Surrogate-model predictions

| formula | symmetry | case | theory | migration barrier [eV] |
|---|---|---|---|---|
| gallium phosphide | F-43m | Ru_{i} migration, zinc-blende, q = +2 | ML-estimated r2SCAN | 1.4 |
| SiC | F-43m | Bi migration by the vacancy mechanism, 3C, on C's site, paired with a vacancy of C, charge 0 | ML-predicted r2SCAN | 5.73 |
| cadmium telluride | F-43m | Hf_{i} migration, zinc-blende, q = +1 | ML-HSE06 | 1.34 |
| MgO | Fm-3m | As migration by the interstitial mechanism, rock-salt, charge +1 | ML-predicted r2SCAN | 1 |
| yttria | Ia-3 | Pd_{i} migration, bixbyite, q = +4 | estimated r2SCAN | 1.96 |
| SiGe | F-43m | B_{i} migration, ordered zinc-blende, q = 0 | estimated HSE06 | 0.88 |
| boron arsenide | F-43m | Ta_{i} migration, zinc-blende, q = +2 | ML-estimated r2SCAN | 2.15 |
| ZnO | P63mc | Se migration by the interstitial mechanism, wurtzite, charge -2 | ML-r2SCAN | 1.1 |
| silver | Fm-3m | He_{i} migration, fcc | ML-estimated r2SCAN | 0.11 |
| Ge | Fd-3m | Co migration by the vacancy mechanism, diamond-cubic, on Ge's site, paired with a vacancy of Ge, charge -1 | surrogate r2SCAN | 1.14 |
| ZnSe | F-43m | Ta migration by the interstitial mechanism, zinc-blende, charge +2 | ML-estimated r2SCAN | 1.31 |
| NiSi2 | Fm-3m | Sb migration by the vacancy mechanism, fluorite-type, on Ni's site, paired with a vacancy of Ni | ML-predicted r2SCAN | 3.3 |
| titanium dioxide | P42/mnm | Se_{i} migration, rutile, q = +6 | surrogate r2SCAN | 1.18 |
| gallium(III) oxide | C2/m | Si_{i} migration, β-phase, q = 0 | estimated r2SCAN | 0.59 |
| germania | P42/mnm | vacancy-mediated Cd diffusion on the Ge sublattice, rutile, q = -6 | estimated HSE06 | 2.43 |
| hafnia | Pca21 | vacancy-mediated Si diffusion on the O sublattice, polar orthorhombic, q = +2 | estimated r2SCAN | 1.87 |